Estimates for ideal, clean interfaces

SiTe₂(0001) on a Ta₂C(0001) substrate
functional: ML-predicted r2SCAN+rVV10
work of separation: 2.9 J/m²

CoGe₂(201) on a GdGaO₃(001) substrate
functional: ML-predicted r2SCAN+rVV10
remark: this method failed a lab check: work of separation
work of separation: 1.2 J/m²

Fm-3m ScSe(100) on I-42d CuInTe2(103)
functional: ML-predicted r2SCAN+rVV10
remark: this method failed a lab check: work of separation
work of separation: 0.9 J/m²

PdGa(110) on an Ag₃PO₄(110) substrate
functional: ML-predicted r2SCAN+rVV10
remark: this method failed a lab check: work of separation
work of separation: 2 J/m²

Os(0001) on MgGa2O4(001) (spinel structure)
functional: ML-predicted r2SCAN+rVV10
remark: this method failed a lab check: a work of adhesion's change between two substrates
work of separation: 1.2 J/m²

Fm-3m HoS(100) on Fm-3m Cu(111)
functional: ML-predicted r2SCAN+rVV10
work of separation: 1.7 J/m²

Tm₂O₃(110) on a GdAlO₃(001) substrate
functional: ML-predicted r2SCAN+rVV10
work of separation: 2.4 J/m²

CoAl(110) on SrF2(110) (fluorite structure)
functional: ML-predicted r2SCAN+rVV10
remark: this method failed a lab check: a work of adhesion's change between two substrates
work of separation: 0.5 J/m²

Sn(100) on a LiGa(100) substrate
functional: ML-predicted r2SCAN+rVV10
work of separation: 1.1 J/m²

Ru₇B₃(0001) on a Mg₂Si(111) substrate
functional: ML-predicted r2SCAN+rVV10
remark: this method failed a lab check: work of separation
work of separation: 3.2 J/m²

NdGa₂(0001) on a TiRe(110) substrate
functional: ML-predicted r2SCAN+rVV10
work of separation: 3.5 J/m²

DyH₂(111) on a ScPO₄(110) substrate
functional: ML-predicted r2SCAN+rVV10
remark: this method failed a lab check: work of separation
work of separation: 1.2 J/m²

V₂C(110) on a fcc Co(100) substrate
functional: ML-predicted r2SCAN+rVV10
work of separation: 4.9 J/m²

TiSe(101̄0) on a FeNi(001) substrate
functional: ML-predicted r2SCAN+rVV10
work of separation: 2.8 J/m²

P63/mmc TiSe(10-10) on Im-3m Cr(100)
functional: ML-predicted r2SCAN+rVV10
work of separation: 1.9 J/m²

TaB₂(101̄2) on a CdGeAs₂(101) substrate
functional: ML-predicted r2SCAN+rVV10
remark: this method failed a lab check: work of separation
work of separation: 2 J/m²

Ta₂B(001) on a KZnF₃(100) substrate
functional: ML-predicted r2SCAN+rVV10
remark: this method failed a lab check: work of separation
work of separation: 2 J/m²

TiAl₃(001) on a TiAlN₂(001) [rock salt (100)] substrate
functional: ML-predicted r2SCAN+rVV10
work of separation: 2.5 J/m²

Fm-3m PbS(110) on R-3m KHoS2(10-14)
functional: ML-predicted r2SCAN+rVV10
work of separation: 0.5 J/m²

ZrB₂(0001) on a Mg₂Sn(111) substrate
functional: ML-predicted r2SCAN+rVV10
remark: this method failed a lab check: work of separation
work of separation: 1.9 J/m²

ZrTe(112̄0) on an YF₃(101) substrate
functional: ML-predicted r2SCAN+rVV10
remark: this method failed a lab check: work of separation
work of separation: 0.6 J/m²

Rh(111)/TaSi₂(101̄1) interface
functional: ML-predicted r2SCAN+rVV10
remark: this method has passed no lab check, and failed one on pairs that react
work of separation: 4.7 J/m²

Im-3m Ra(100) on I4/mcm Ba3SiO5(001)
functional: ML-predicted r2SCAN+rVV10
remark: this method failed a lab check: work of separation
work of separation: 1 J/m²

Zr₂InN(0001) on a CuAu₃(110) substrate
functional: ML-predicted r2SCAN+rVV10
work of separation: 3.8 J/m²

Rb₂S(111) on a LaBr₃(112̄0) substrate
functional: ML-predicted r2SCAN+rVV10
work of separation: 0.3 J/m²

NaMgF₃(010) on a BeAl₂O₄(101) substrate
functional: ML-predicted r2SCAN+rVV10
work of separation: 1.9 J/m²

CuInO₂(112̄0) on a CaSO₄(001) substrate
functional: ML-predicted r2SCAN+rVV10
work of separation: 0.5 J/m²

Bi(0001) on a CuAu(001) substrate
functional: ML-predicted r2SCAN+rVV10
work of separation: 1.4 J/m²

InS(101) on a 4H SiC(0001)B substrate
functional: ML-predicted r2SCAN+rVV10
work of separation: 1.7 J/m²

AlN(112̄0) on a BiAlO₃(112̄0) substrate
functional: ML-predicted r2SCAN+rVV10
work of separation: 2.4 J/m²

Ag(100) on an In₆S₇(001) substrate
functional: ML-predicted r2SCAN+rVV10
remark: this method failed a lab check: work of separation
work of separation: 1 J/m²

WC(101̄0) on a BeTe(100) substrate
functional: ML-predicted r2SCAN+rVV10
remark: this method failed a lab check: work of separation
work of separation: 1.5 J/m²